crystal  space group  functional  zero point energy [meV/atom]
Ra₂GaNbO₆  Fm3̄m  ML-DFT (r2SCAN)  55.5